Estimated by a model fitted to DFT

Formula, Case, Theory, Remark, Distance of the +3/+2 level below the conduction band [eV]
polar orthorhombic HfO2, Re_Hf-Sn_Hf pair, surrogate HSE06, shallow levels aren't counted, 3.8